Output of a DFT surrogate for known or invented materials (not simulated directly)

| crystal | symmetry | theory | result |
|---|---|---|---|
| Zn2CrWO6 | No. 8 | ML-r2SCAN+U | predicted band gap 1.15 eV |
| Mg2MnF6 | No. 136 | ML-r2SCAN+U | hole mass 11.3 m_e |
| Rb2PtF6 | No. 225 | ML-r2SCAN+U | predicted band gap 3.55 eV |
| CuS2/Cd2SeTe (110) stack | - | ML-DFT-r2SCAN | interface energy 0.14 J/m² |
| CS7 | Pm-3m | ML-DFT-HSE06 | predicted band gap 2.57 eV |
| Mg2Co12Ge7 | R-3 | ML-DFT-r2SCAN | formation energy -0.05 eV per atom |
| Nb2Co8Ir9Rh9Au | No. 107 | ML-DFT-r2SCAN | predicted band gap 0.00 eV |
| Mg6SeTe5 | No. 12 | ML-DFT-r2SCAN | mean lattice thermal conductivity with one isotope of each element at 300 K by the Boltzmann equation in r2SCAN 2.41 W/(m K) |